Rough figures, taken from calculations and perturbed at random

Crystal; Space group; System; Method; Remark; Result
h-boron nitride; P63/mmc; (B_N–C_N) defect complex; approximate HSE06; -; transition level above valence band (0/-1) 3.25 eV
wurtzite GaN; P63mc; Fe on Ga's site next to a vacancy of Ga; approximate HSE06; -; transition level below conduction band (+1/0) 2.4 eV
cubic diamond (carbon); -; (N_C–O_C) defect complex; approximate HSE06; -; transition level above valence band (+1/0) 2.48 eV
wurtzite aluminum nitride; P63mc; point defect Sc_Al; approximate HSE06; at or just beyond a band edge in HSE06; transition level above valence band (0/-1) 5.97 eV
m-hafnium oxide; -; (Ba_Hf–W_Hf) defect complex; approximate HSE06; -; transition level above valence band (-1/-2) 3.4 eV
c-silicon; -; (P_Si–P_Si) defect complex; approximate HSE06; -; binding energy (positive if they attract) (P_Si(+1) + P_Si(+1) + e⁻ → P_Si–P_Si(+1)) 0.26 eV
B1 magnesium oxide; -; (Al_Mg–Sc_Mg) defect complex; approximate HSE06; -; binding energy (positive if they attract) (Al_Mg(+1) + Sc_Mg(0) → Al_Mg–Sc_Mg(+1)) 0.02 eV
monoclinic ZrO2; P21/c; F on O's site next to La on Zr's site; approximate HSE06; -; binding energy (positive if they attract) (F_O(+1) + La_Zr(0) → F_O–La_Zr(+1)) 0.31 eV